Estimated by a model fitted to DFT

We ran ML-predicted r2SCAN+rVV10 on Cmcm CrB(111) on P63/mmc Hf(10-10) and found that its work of separation is 4.76 J/m².